Approximate values: calculated results with some random noise added.

For Bi in place of Ge or Si at the interface of Ge on Si(110) (1.59×10¹⁴ per cm²), the approximate r²SCAN partition energy ΔE_part (in Ge relative to in Si) is -0.05 eV.
In the approximate r²SCAN description of C_As at the In0.25Ga0.75As/GaAs(001) interface (1.56×10¹⁴ cm⁻²), the ΔE for solute transfer (bulk GaAs → bulk In0.25Ga0.75As) is about -0.1 eV.
In the approximate r²SCAN description of a substitutional Cd impurity (Ga or In site) at the In0.5Ga0.5P/GaAs(001) interface (1.56×10¹⁴ cm⁻²), the ΔE for solute transfer (bulk GaAs → bulk In0.5Ga0.5P) is 0.0 eV.
Approximate HSE06 transfer energy from bulk Si to bulk Si0.75Ge0.25 for substitutional Al on Ge or Si sites at the Si0.75Ge0.25/Si(110) interface (1.19×10¹⁴ cm⁻²) (remark: the alloy is an ordered stand-in): about -0.27 eV.
Property: partition energy ΔE_part (in Ge relative to in Si); system: Bi in place of Ge or Si at the interface of Ge on Si(001) (1.69×10¹⁴ per cm²); approximate HSE06 value: 0.1 eV.
For interstitial Cu at the GaP/Si(001) interface (1.69×10¹⁴ cm⁻²), the transfer energy from bulk Si to bulk GaP expected from approximate r²SCAN is 0.8 eV.
Next is N in place of Ge or Si at the interface of Si on Si0.75Ge0.25(001) (1.66×10¹⁴ per cm²) (remark: another sort of site lies lower; the alloy is an ordered stand-in; a nearly equal site gives another shift), where approximate HSE06 puts the partitioning energy (bulk Si minus bulk Si0.75Ge0.25) at about -0.02 eV.
